{"compound": "amorphous Te78Al22 oxynitride with 12% N", "method": "ML-DFT (r2SCAN)", "remark": "a learned potential made the glass", "formation energy E_f [eV/atom]": -1.66}